Neural-network predictions for known or invented materials

[ML-r²SCAN] Ga/O-terminated diamond(111) stack: interface energy = -4.0 J/m²
[ML-r²SCAN] ScPd2Ga on AlAs(001): interface energy = 0.5 J/m²
[ML-r²SCAN] La5Si3/c-BN(001) stack: interface energy = 3.0 J/m²
[ML-r²SCAN] V2B3/GaSb(110) stack: interface energy = 1.7 J/m²
[ML-r²SCAN] Mg/AlP(110) stack: interface energy = 0.2 J/m²
[ML-r²SCAN] Ti3Rh5/AlGaAs2(110) stack: interface energy = 0.8 J/m²
[ML-r²SCAN] VNi2Ga on Si(001), with segregated Ca: interface energy = 0.0 J/m²
[ML-r²SCAN] Zr2Si on InAlAs2(001): interface energy = 0.2 J/m²